Machine-learning estimates, not calculations

Compound & Space group & Case & Functional & Result \\
\hline
CaF2 & Fm-3m & +2 state of Sn interstitial, fluorite-type & ML-estimated r2SCAN & activation energy for migration 1.86 eV \\
A-La2O3 & - & interstitial Co next to interstitial F & ML-estimated HSE06 & energy released by the reaction Co_i(-1) + F_i(-1) → Co_i–F_i(-2) 0.25 eV \\